# Machine-learning estimates for known or invented materials (not first-principles results)

We ran ML-r²SCAN on double perovskite Ca2ScTaO6 and found that its phonon free energy at 200 K is 53.1 meV per atom.